Values estimated by a neural network for real and hypothetical materials (not simulated directly).

crystal, symmetry, case, theory, ΔH_sol (elemental solute reference) [eV]
Sn, No. 141, yttrium dissolved at low concentration, ML-r2SCAN, -1.2
Sb, No. 166, strontium dissolved at low concentration, ML-r2SCAN+rVV10, -1.2
fcc Rh, -, oxygen dissolved at low concentration, ML-r2SCAN, 0.9
Ga, No. 194, silver dissolved at low concentration, ML-r2SCAN, 0.4